Estimates, from a fitted model

The ML-estimated volume per atom of Cs2UNb6Br1.5Cl13.5O3 is 23.6 Å^3.